Neural-network predictions for possibly hypothetical materials.

ML-PBEsol+U predicts that Sr2OF3 in Pm has a largest thickness-shear coupling k² of 3 %.

ML-r2SCAN and HSE06 gives FeGeN2 in Pna21 a largest thickness-shear coupling k² of 2 %.

ML-r2SCAN+U and HSE06 gives BiNa<sub>2</sub>FeO<sub>6</sub> in R3, no. 146 a largest thickness-shear coupling k² of 3 %.

ML-r2SCAN gives GaSc<sub>2</sub>(PO<sub>4</sub>)<sub>3</sub> in C2, no. 5 a largest thickness-shear coupling k² of 1 %.

ML-r2SCAN+rVV10 and r2SCAN gives AgIn5Te4S4 in P-42m a largest thickness-shear coupling k² of 3 %.

ML-r2SCAN gives Sr<sub>2</sub>RuO<sub>5</sub> in I4mm, no. 107 a largest thickness-shear coupling k² of 5 %.

ML-r2SCAN+rVV10 and r2SCAN predicts that SrAg<sub>2</sub>ZrSe<sub>2</sub>S<sub>2</sub> in C2, no. 5 has a largest thickness-shear coupling k² of 7 %.

ML-r2SCAN gives ZnMgS<sub>2</sub> in Pmc2<sub>1</sub>, no. 26 a largest thickness-shear coupling k² of 4 %.

ML-r2SCAN+rVV10 and r2SCAN gives SrCaAs<sub>2</sub> in P-6m2, no. 187 a largest thickness-shear coupling k² of 0 %.

ML-r2SCAN+U and HSE06 gives InScTeO6 in P42nm a largest thickness-shear coupling k² of 0 %.

ML-r2SCAN+rVV10 and r2SCAN gives Mg<sub>3</sub>BaSe<sub>4</sub> in P-43m, no. 215 a largest thickness-shear coupling k² of 7 %.

ML-r2SCAN+U+rVV10 and HSE06 gives V<sub>2</sub>Ge<sub>2</sub>Se<sub>3</sub>S<sub>4</sub>N in P-4, no. 81 a largest thickness-shear coupling k² of 1 %.